Surrogate-model predictions

Task: estimate the ML-predicted r2SCAN+rVV10 result for P63/mcm Hf5Si3(10-10) on Pm-3m HoRh(110).
Answer: work of interfacial separation 3.32 J m⁻²

Task: estimate the ML-predicted r2SCAN+rVV10 result for the trigonal TiSe2 (0001)/tetragonal XeF2 (101) interface (remark: this method failed a lab check: work of separation).
Answer: work of interfacial separation 0.16 J m⁻²